Values estimated by a neural network:

| Crystal | Symmetry | System | Theory | Remark | Charge-state transition level (0/-1) referenced to the VBM [eV] |
|---|---|---|---|---|---|
| orthorhombic SrAl2S4 (strontium thioaluminate) | Fddd, #70 | N on the S site | ML-r2SCAN with HSE06 band edges | further charges may be stable | 1.43 |
| orthorhombic Bi2W3O12 | Pbcn, #60 | Bi antisite on the W site | ML-HSE06 | further charges may be stable | 1.46 |
| rhombohedral Ge24PN31 | R3m, #160 | C on the P site | ML-r2SCAN with HSE06 band edges | further charges may be stable | 0.91 |
| trigonal BaCa2MgSi2O8 | P-3, #147 | P on the Si site | ML-DD-RSH-CAM | further charges may be stable | 7.41 |
| tetragonal AgCuZnSiTe4 | I-4, #82 | C on the Te site | ML-HSE06 | further charges may be stable | 0.14 |
| monoclinic CoSnS | P2_1/c, #14 | Sn vacancy | ML-HSE06 | further charges may be stable | 0.14 |
| BiNbO4 | C2/m | Ir on Bi's site | ML-r2SCAN with HSE06 band edges | further charges may be stable | 2.30 |
| CdGeAs2 | I-42d | Cd vacancy | ML-r2SCAN with HSE06 band edges | further charges may be stable | 0.05 |
| monoclinic Cs3TlSb2 | C2/m, #12 | Sr on the Cs site | ML-DD-RSH-CAM | further charges may be stable | 1.35 |
| monoclinic SrP3 | C2/m, #12 | C on the P site | ML-HSE06 | further charges may be stable | 0.44 |
| monoclinic RhSbP | P2_1/c, #14 | Ge on the P site | ML-HSE06 | further charges may be stable | 0.00 |
| monoclinic NH4Y(C2O4)(SO4)·H2O | P2_1/c, #14 | H vacancy | ML-HSE06 | further charges may be stable | 2.35 |